Machine-learning estimates:

formula  space group  case  functional  remark  result
HfPt$_{2}$Si$_{2}$  P4/nmm, no. 129  -  ML-DFT-r2SCAN  -  shear modulus 42.7 GPa
BiInS$_{3}$  Pnma, no. 62  Cl on the S site  ML-DFT-HSE06  further charges may be stable  (+1/0) defect level above the top of the valence band 2.21 eV
Tl(0001) on rock salt-type ZrN(110)  -  -  ML-r2SCAN+rVV10  this method failed a lab check  work of separation W$_{sep}$ 1.67 J/m^2
K$_{2}$PdH$_{6}$  Fm-3m, no. 225  (110) surface plane, from the bulk band edges  ML-DFT-HSE06  -  E$_{vac}$ − E$_{VBM}$ 6.63 eV
MgIn$_{2}$Se$_{2}$Cl$_{2}$  R-3m, no. 166  -  ML-DFT-HSE06  -  predicted E$_{g}$ 2.22 eV
Ca$_{2}$Au$_{3}$Sn  P3m1, no. 156  (10-12) surface plane  ML-DFT-r2SCAN  -  E$_{surf}$ 0.74 J/m^2
β-Ga$_{2}$O$_{3}$(001)–V$_{2}$C interface  -  -  ML-DFT-r2SCAN  -  interfacial energy σ 0.78 J/m^2
amorphous Si61Zn39 oxynitride with 36% N  -  -  ML-DFT-HSE06  a learned potential made the glass  predicted E$_{g}$ (with band tails) 3.73 eV
BaPtCuGa  R3m, no. 160  (10-11) surface plane  ML-DFT-r2SCAN  -  E$_{surf}$ 0.92 J/m^2
bismuth orthophosphate  Cmcm, no. 63  -  ML-PBEsol+U  -  electronic part of the relative permittivity (ε$_{el}$) 4.25
CaSn$_{2}$O$_{5}$  Cmcm, no. 63  (100) surface plane  ML-DFT-r2SCAN  -  E$_{surf}$ 0.86 J/m^2
Ta$_{3}$N$_{2}$  R-3m, no. 166  -  ML-DFT-r2SCAN  -  bulk resistivity at room temperature 20.2 uOhm cm
CoSi$_{2}$(110)/GeS monolayer contact  -  -  ML-r2SCAN+rVV10 with HSE06 band edges  this method failed a lab check  n-type barrier height 1.23 eV
ZnO(0001)–Pb interface  -  -  ML-DFT-r2SCAN  -  interfacial energy σ 0.84 J/m^2
SrSe(100) [Fm-3m] covered by PbBrF(001) [P4/nmm]  -  -  ML-r2SCAN+rVV10  this method failed a lab check  work of separation W$_{sep}$ 0.41 J/m^2
monocalcium silicate  C2/c, no. 15  Si vacancy  ML-DFT-HSE06  further charges may be stable  (0/-1) defect level above the top of the valence band 2.66 eV